1. monoclinic Sr3NiCu2 (space group C2/m): ML-r²SCAN Debye temp. 190 K
2. rhombohedral YZnO3 (space group R3), at 300 K: ML-r²SCAN median mean free path of heat-carrying phonons 23.8 nm
3. Ca2AgN (space group R3m): ML-r²SCAN lateral contraction ratio ν 0.280
4. tetragonal ZrRh2Sb (space group I4/mmm): ML-r²SCAN cohesive energy per atom 5.56 eV atom⁻¹
5. orthorhombic V2Si3 (space group Cmce): ML-r²SCAN elastic constant C13 98 GPa
6. tetragonal Y4BiTe3 (space group I4/mmm): ML-r2SCAN+rVV10 lateral contraction ratio ν 0.294
7. monoclinic Ag4Ge3Pb2S11 (space group Cc): ML-r²SCAN estimated Eg^dir 1.44 eV
8. orthorhombic MgErCuSe3 (space group Cmcm), at 300 K: ML-r2SCAN+rVV10 lattice part of the thermal conductivity along c 1.72 W/m-K
9. hexagonal Cs3AuO (space group P6_3/mmc): ML-r2SCAN+rVV10 maximum phonon wavenumber 341 1/cm
10. orthorhombic HgCd2SeS2 (space group Cmc2_1): ML-r2SCAN+rVV10 D_calc 6.03 g/cc
11. Ag2CuAuF6 (space group P-1): ML-r²SCAN DOS-weighted average phonon frequency ωav 207 1/cm
12. monoclinic TaW2GeSi5 (space group C2): ML-r²SCAN elastic constant C33 472 GPa